At the ML-DFT (r2SCAN) level, BaCa2Zn9 (R-3m) shows a formation energy of -0.23 eV per atom.
According to ML-r²SCAN+rVV10 with HSE06 band edges, Fm-3m TaC(100) on Pnma ScAlO3(110), fit 2 (remark: this method failed a lab check) has an electron barrier of 2.29 eV.
At the ML-DFT (r2SCAN) level, a-Si-Ta-Sc-Al-O-N (cation ratio Si:Ta:Sc:Al = 40:30:19:11, N/(N+O) = 0.23) (remark: a learned potential made the glass) shows a formation energy of -2.59 eV/atom.
According to ML-r²SCAN on a learned potential's paths, Mg migration by the vacancy mechanism in Mg5Pd3 (C2/m) (path: the easiest) has a migration barrier of 0.53 eV.
At the ML-r²SCAN with HSE06 band edges level, nitrogen substituting for oxygen in BaSr2O3 (P-3m1) (remark: further charges may be stable) shows a transition level above valence band (+1/0) of 1.20 eV.
At the ML-DFT (r2SCAN) level, LiTlLa2Mo4O16 (C2/c) shows a mean electron effective mass of 5.5 electron masses.
At the ML model of a learned potential level, a-Ge–Si–Sb–S (3 at.% Ge, 6 at.% Si, 32 at.% Sb and 59 at.% S) shows a density of 3.58 g/cm³.
According to ML-DFT (r2SCAN), the (010) facet of Li3BaHoO4 (Pnma) (from the bulk band edges) (remark: 4f levels left out) has an ionization potential of 3.91 eV.
According to ML-DFT (r2SCAN), potassium orthosilicate (P-1) has a static dielectric constant of 7.0.
At the ML-DFT (r2SCAN) level, Zn in the Mo matrix (T = 800 K) shows a free energy of segregation to grain boundaries of -0.54 eV.
At the ML model of a learned potential level, a-As–Te–Se (23 at.% As, 37 at.% Te and 40 at.% Se) shows a density of 4.89 g/cm³.
According to ML-r²SCAN+rVV10, amorphous Zr93Ag7 oxide (remark: a learned potential made the glass) has a density of 5.66 g/cm³.
According to ML-r²SCAN+rVV10, the 1L-InSe/Ni(111) interface has a unrelaxed work of separation of 1.01 J/m².
At the ML-r²SCAN+rVV10 with HSE06 band edges level, Fm-3m Pt(100) on Pnna BiTaO4(010) (remark: this method failed a lab check) shows an electron barrier of 2.36 eV.
At the ML-r²SCAN+rVV10 level, C6H6CdN10O2S (P-1) shows a mean electron effective mass of 9.1 electron masses.
At the ML-DFT (r2SCAN) level, LiIn3P2Se2 (P-4m2) shows an estimated band gap of 1.28 eV.
According to ML-DFT (r2SCAN), the (001) surface of YSF (P4/nmm) has an ionization potential of 6.94 eV.
According to ML-r²SCAN+rVV10, In15AgSn3BiAs4 (Pmn21) has a bulk modulus of 46.9 GPa.
At the ML-r²SCAN+rVV10 level, the (10-1) facet of Sr2Zn2As3 (C2/m) shows a surface energy of 0.71 J/m².
According to ML-hybrid DFT (HSE06), Ra on Ga's site in Ra11Ga14O32 (C2) (remark: further charges may be stable) has a transition level above valence band (0/-1) of 1.34 eV.
According to ML-DFT (r2SCAN), ordered In0.25Sc0.75N (Cm) has a mean electron effective mass of 0.52 electron masses.
According to ML-r²SCAN+rVV10, Li4Na5VZn4In10S24 (P1) has an estimated band gap of 0.71 eV.
At the ML-r²SCAN+rVV10 level, a bilayer of NaTi2O4(OH) (remark: this method failed a lab check) shows a work of separation of 0.502 J/m².
According to ML-DFT (r2SCAN), the (11-21) surface of AgPd2Cu3 (P6/mmm) has a work function of 4.72 eV.